# Approximate values from a learned model for materials that may not exist (not simulated directly)

According to ML-r²SCAN+rVV10, I4/mcm TlSe (110)/Pm-3m BaZrO3 (100) (remark: this method failed a lab check) has a work of separation of 0.54 J/m².
According to ML-r²SCAN+rVV10, Pm-3m Rb3AuO(110) on I4/mmm PbF4(001) (remark: this method failed a lab check) has a work of separation of 1.73 J/m².
According to ML-r²SCAN+rVV10, I4/mcm AgAuF4 (100)/P-3m1 SrZn2P2 (0001) (remark: this method failed a lab check) has a work of separation of 1.11 J/m².
According to ML-r²SCAN+rVV10, Pm-3m LaAlO3 (110)/C2/c GdNbO4 (110) (remark: this method failed a lab check) has a work of separation of 1.47 J/m².
At the ML-r²SCAN+rVV10 level, I4/m Nb4N5(100) on Pnnm InS(010) (remark: this method failed a lab check) shows a work of separation of 1.64 J/m².
According to ML-r²SCAN+rVV10, Fm-3m NaI (100)/Pm-3m NdCd (111) (remark: this method failed a lab check) has a work of separation of 0.66 J/m².
At the ML-r²SCAN+rVV10 level, Fm-3m MgS (100)/Fm-3m SnTe (111) (remark: this method failed a lab check) shows a work of separation of 0.30 J/m².
At the ML-r²SCAN+rVV10 level, P63/mmc Zn (0001)/C2/c Cu6Sn5 (001) (remark: this method failed a lab check) shows a work of separation of 1.53 J/m².
At the ML-r²SCAN+rVV10 level, R-3c LaAlO3 (01-12)/R-3m RbYS2 (11-20) (remark: this method failed a lab check) shows a work of separation of 1.24 J/m².
At the ML-r²SCAN+rVV10 level, Fd-3m NdMg2 (111)/Cmcm BaPd (010) (remark: this method failed a lab check) shows a work of separation of 1.14 J/m².
At the ML-r²SCAN+rVV10 level, F-43m ErNiSb (110)/Fd-3m Ge (110), fit 2 (remark: this method failed a lab check) shows a work of separation of 1.96 J/m².
At the ML-r²SCAN+rVV10 level, Cmcm YSi (010)/Cmc21 Al4CO4 (110) (remark: this method failed a lab check) shows a work of separation of 1.35 J/m².
At the ML-r²SCAN+rVV10 level, Fm-3m NaCl (100)/I4/mcm TlSe (211) (remark: this method failed a lab check) shows a work of separation of 0.23 J/m².
According to ML-r²SCAN+rVV10, Pm-3m ScAl3 (100)/Fm-3m CaTe (100) (remark: this method failed a lab check) has a work of separation of 0.79 J/m².
At the ML-r²SCAN+rVV10 level, Amm2 BaTiO3 (100)/I-42d CuInTe2 (001) (remark: this method failed a lab check) shows a work of separation of 0.43 J/m².
According to ML-r²SCAN+rVV10, P4/nmm LaOCl(001) on R-3m RbDyS2(11-20), fit 2 (remark: this method failed a lab check) has a work of separation of 0.41 J/m².
According to ML-r²SCAN+rVV10, I4/mcm KN3 (112)/Cmcm BaZnOS (010) (remark: this method failed a lab check) has a work of separation of 0.44 J/m².
According to ML-r²SCAN+rVV10, Fm-3m Ag (110)/P21/m ZrSe3 (001) (remark: this method failed a lab check) has a work of separation of 0.97 J/m².
At the ML-r²SCAN+rVV10 level, P-4m2 InGaSb2 (100) [zincblende (110)]/P21/c MoO2 (10-1) (remark: this method failed a lab check) shows a work of separation of 0.75 J/m².
According to ML-r²SCAN+rVV10, P63mc AlN (11-20)/P4/mbm KAlF4 (001) (remark: this method failed a lab check) has a work of separation of 0.23 J/m².
At the ML-r²SCAN+rVV10 level, Fm-3m ZrB12 (110)/R-3 CaPtF6 (11-20) (remark: this method failed a lab check) shows a work of separation of 3.40 J/m².
At the ML-r²SCAN+rVV10 level, Fm-3m InTe (100)/F-43m YNiSb (100) (remark: this method failed a lab check) shows a work of separation of 1.48 J/m².
At the ML-r²SCAN+rVV10 level, Pmc21 AlInN2(010) [wurtzite (10-10)] on P42/mnm SnO2(100), fit 3 (remark: this method failed a lab check) shows a work of separation of 1.37 J/m².
At the ML-r²SCAN+rVV10 level, Pm-3m SrZrO3(110) on P-4m2 Ga2AsP(100) [zincblende (110)] (remark: this method failed a lab check) shows a work of separation of 1.47 J/m².
According to ML-r²SCAN+rVV10, P-3m1 TiSe2(0001) on Fm-3m TiC(100) (remark: this method failed a lab check) has a work of separation of 0.60 J/m².
At the ML-r²SCAN+rVV10 level, Pnma SrV2O6 (100)/Fm-3m Rh (100), fit 3 (remark: this method failed a lab check) shows a work of separation of 1.12 J/m².
According to ML-r²SCAN+rVV10, Im-3m Ta (100)/I4/mmm TiH2 (101), fit 2 (remark: this method failed a lab check) has a work of separation of 3.20 J/m².
According to ML-r²SCAN+rVV10, Fm-3m Ir (111)/I-43d Bi4Ge3O12 (110) (remark: this method failed a lab check) has a work of separation of 1.42 J/m².
According to ML-r²SCAN+rVV10, Pnma PtGe (001)/Fm-3m SnTe (100) (remark: this method failed a lab check) has a work of separation of 0.91 J/m².
According to ML-r²SCAN+rVV10, R-3m SmSI (0001)/Ibam Ba2ZnBi2 (011) (remark: this method failed a lab check) has a work of separation of 0.24 J/m².
At the ML-r²SCAN+rVV10 level, P21/m MoTe2 (001)/P-3m1 CaMg2N2 (0001) (remark: this method failed a lab check) shows a work of separation of 0.59 J/m².
According to ML-r²SCAN+rVV10, Pna21 MgSiN2(010) on Pmc21 AlInN2(100) [wurtzite (11-20)] (remark: this method failed a lab check) has a work of separation of 4.01 J/m².